Predictions of a model fitted to DFT (not simulated directly):

| Compound | Space group | Method | Estimated energy band gap [eV] |
|---|---|---|---|
| orthorhombic PdCuSbO3 | P212121 | ML-hybrid DFT (HSE06) | 1.80 |
| orthorhombic ThCuCsSeS2 | Cmcm | ML-hybrid DFT (HSE06) | 2.74 |
| C5H5NOS | Pna21 | ML-hybrid DFT (HSE06) | 3.91 |
| rhombohedral CaHfGa2O6 | R3 | ML-PBE0 | 6.15 |
| trigonal Bi2Hg2Na2Sb5 | P-3m1 | ML-hybrid DFT (HSE06) | 0.00 |
| trigonal ReLi3O5 | P3121 | ML-hybrid DFT (HSE06) | 4.18 |
| orthorhombic GaTiTa2SbO11 | Imm2 | ML-hybrid DFT (HSE06) | 3.86 |
| monoclinic Ta2Ba2S7 | C2/m | ML-hybrid DFT (HSE06) | 3.01 |
| Ca5GeTeSe2 | P3 | ML-hybrid DFT (HSE06) | 1.07 |
| triclinic Ag2TcMnBr10 | P-1 | ML-hybrid DFT (HSE06) | 0.05 |
| triclinic C16H18CdN12O2S2 | P-1 | ML-GW (G₀W₀@HSE06) | 6.08 |
| SiAsAtPtPb2 | I4/mmm | ML-hybrid DFT (HSE06) | 0.00 |
| monoclinic Hf3PbO8 | C2/c | ML-hybrid DFT (HSE06) | 3.65 |
| orthorhombic TiCdO3 | Pnma | an ML model of an optimally tuned hybrid | 3.85 |
| triclinic Cu2In4AsPS4 | P1 | ML-HSE06+D3 | 1.15 |
| tetragonal ZrBa4As4 | P42/nmc | ML-G0W0 with spin-orbit coupling | 1.55 |